# Learned estimates of DFT results for real and hypothetical materials (not simulated directly)

Na2PtO2 (space group Cmc21)
functional: ML-r2SCAN
F_vib(200 K): 39 meV per atom

Ni(001)/anti-anatase-structured Mo2N(100) interface
functional: ML-r²SCAN+rVV10
separation between the metal and substrate slabs: 2.0 Å